Calculated results with some random noise added

When a complex of Ba substituting for Hf and substitutional N on the O sublattice in monoclinic HfO2 is calculated with approximate HSE06, the binding energy (positive if they attract) (Fermi level at the conduction band's bottom) is -1.38 eV.
We ran approximate HSE06 on the Mg_Hf substitutional defect immediately neighbouring substitutional Ga on the Hf site in Hf0.5Zr0.5O2 in hafnia's polar orthorhombic form, with Hf and Zr in alternate (001) planes (remark: the host may rearrange around Ga_Hf–Mg_Hf(0); the host may rearrange around Mg_Hf(0)) and found that its energy lowering upon pairing, Ga_Hf(0) + Mg_Hf(0) → Ga_Hf–Mg_Hf(0) is 0.92 eV.